Estimated by a model fitted to DFT

When a K interstitial beside Li in place of one Al atom in wurtzite AlN is calculated with surrogate HSE06 (remark: shallow levels aren't counted), the transition level above valence band (0/-1) is 1.29 eV. When a complex of Zr occupying one Hf site and the Na_Hf substitutional defect at nearest-neighbour separation in monoclinic HfO2 is calculated with ML-predicted HSE06, the complex binding energy, Na_Hf(-1) + Zr_Hf(0) → Na_Hf–Zr_Hf(-1) is 0.03 eV. When one As atom in place of a host Hf atom adjacent to the H_i defect in hafnon, HfSiO4 is calculated with surrogate HSE06, the complex binding energy with E_F at the conduction band's bottom is 0 eV. We ran surrogate HSE06 on a nearest-neighbor pair of Sc replacing a Ga atom and N replacing an O atom in beta-Ga2O3 (C2/m) and found that its complex binding energy for total charge +4 is -0.88 eV. When the Sc_In-Zn_In pair in CuAu-I ordered InGaAs2 (P-4m2) (an ordered alloy) is calculated with estimated HSE06, the stabilization energy of the pair in Sc_In(0) + Zn_In(-1) → Sc_In–Zn_In(-1) is -0.03 eV. When Pd substituting Si and migrating via a Si vacancy carrying total charge -1 in Si (diamond-cubic) is calculated with ML-HSE06, the diffusion barrier is 1.22 eV. We ran ML-HSE06 on Li on Zr's site next to a vacancy of O in ZrSiO4 (I41/amd) (remark: shallow levels aren't counted) and found that its (+2/+1) level measured from the valence band maximum is 0.3 eV. When an extra, interstitial N atom beside a Li atom occupying an Al site in θ-Al2O3 is calculated with ML-estimated HSE06 (remark: shallow levels aren't counted), the ε(0/-1) − E_V is 2.13 eV. We ran ML-HSE06 on silver substituting for germanium next to nitrogen replacing a germanium atom in germanium (remark: shallow levels aren't counted) and found that its energy of the 0/-1 transition above the valence band top is 0.31 eV. We ran ML-estimated HSE06 on oxygen on the germanium site next to sulfur at a silicon site in zinc-blende SiGe (an ordered alloy) and found that its reaction energy gain for O_Ge(-1) + S_Si(0) → O_Ge–S_Si(-1) is 2.26 eV. When interstitially diffusing Ta, q = +4 in BAs (zinc-blende) is calculated with estimated HSE06, the diffusion barrier is 2.63 eV. When the first-neighbour pair formed by one N atom in place of a host O atom and Mn on the La sublattice in rhombohedral LaAlO3 is calculated with ML-predicted HSE06, the binding energy of the pair in charge state -2 is 0.13 eV.